ML estimates (not calculations):

## Ag4P2O5 [Pnna], (111)-oriented surface
ML-r²SCAN results
ionisation energy: 5.53 eV

## BrO2H [P212121], (101) surface
ML-r²SCAN results
ionisation energy: 7.38 eV

## potassium trisulfide [Cmc2_1], (110)-oriented surface
ML-r²SCAN+rVV10 results
ionisation energy: 4.03 eV

## MgCd3Se4 [I-42m], (102)-oriented surface
ML-r²SCAN+rVV10 results
ionisation energy: 6.15 eV

## KTlCuSiTe4 [I222], (102)-oriented surface
ML-r²SCAN results
ionisation energy: 4.59 eV

## LiMgH3 [R3c], (10-10)-oriented surface
ML-r²SCAN results
ionisation energy: 5.45 eV

## Ba4SiSb4 [P4_2/nmc], (102)-oriented surface
ML-r²SCAN results
ionisation energy: 3.14 eV

## Ba6TaAl4CuAs4N6 [P-1], (1-10)-oriented surface
ML-r²SCAN+rVV10 results
ionisation energy: 2.89 eV

## MnGa2Cl4 [P2_1/c], (100)-oriented surface
ML-r²SCAN+rVV10 results
ionisation energy: 6.16 eV

## Pb4La2O7 [P-1], (001)-oriented surface
ML-r²SCAN results
ionisation energy: 4.84 eV

## Ba4Se2SO [P2], (001) surface
ML-r²SCAN+rVV10 results
ionisation energy: 4.02 eV

## Cs3AsSe4 [Pnma], (211) surface
ML-r²SCAN+rVV10 results
ionisation energy: 4.16 eV

## potassium auride oxide [P6_3/mmc], (10-10)-oriented surface
ML-r²SCAN results
ionisation energy: 3.04 eV

## CsAlSeS [P2_1/c], (100)-oriented surface
ML-r²SCAN+rVV10 results
ionisation energy: 4.69 eV

## Nb2MoO5I6 [C2], (100)-oriented surface
ML-r²SCAN+D4 results
ionisation energy: 5.93 eV

## Ca2CoGe2O7 [P-42_1m], (101)-oriented surface
ML-r²SCAN results
ionisation energy: 4.47 eV

## LiInTe2 [P-1], (001) surface
ML-r²SCAN+rVV10 results
ionisation energy: 5.51 eV

## NaSrHfSbO6 [F-43m], (110)-oriented surface
ML-r²SCAN results
ionisation energy: 6.38 eV

## InCrO3 [Pnma], (101) surface
ML-r²SCAN results
ionisation energy: 5.03 eV

## Na2CaPbBr6 [R3], (10-11)-oriented surface
ML-r²SCAN+rVV10 results
ionisation energy: 6.59 eV

## CsBiCdTe3 [Cmcm], (010) surface
ML-r²SCAN+rVV10 results
ionisation energy: 3.16 eV

## Na2Mo3O5 [P-1], (10-3)-oriented surface
ML-r²SCAN+U+rVV10 results
ionisation energy: 3.12 eV

## Cs2Pb2O3 [R-3m], (0001)-oriented surface
ML-r²SCAN results
ionisation energy: 2.76 eV

## Hf6WO6N6 [R-3], (0001)-oriented surface
ML-r²SCAN results
ionisation energy: 6.07 eV

## LaLuH2S4 [P-3], (0001)-oriented surface
ML-r²SCAN results
ionisation energy: 6.04 eV

## LiIn3S5 [Pbam], (010)-oriented surface
ML-r²SCAN results
ionisation energy: 6.49 eV

## Ba5La8Mn4O21 [I4/m], (110) surface
ML-r²SCAN results
ionisation energy: 2.37 eV

## Sr2NdBiO6 [P21/c], (101) surface
ML-r²SCAN results
remark: 4f levels left out
ionisation energy: 4.47 eV

## Be(BH4)2 [C2/c], (010) surface
ML-r²SCAN+rVV10 results
ionisation energy: 8.25 eV

## TlSrHfTaO6 [F-43m], (311) surface
ML-r²SCAN results
ionisation energy: 5.04 eV

## Bi3Al3Ti2Te13 [P312], (11-22)-oriented surface
ML-r²SCAN+rVV10 results
ionisation energy: 5.21 eV

## HfTh2Mg5Te7S4 [I4/mmm], (101)-oriented surface
ML-r²SCAN results
ionisation energy: 5.40 eV